Te5As4Se6 in P4/m, No. 83 by ML-r²SCANh (remark: without LO-TO splitting) => highest Γ-point phonon frequency 251 cm^-1
TiRhSi in Pnma by ML-DFT-HSE06 => predicted electronic band gap 0.0 eV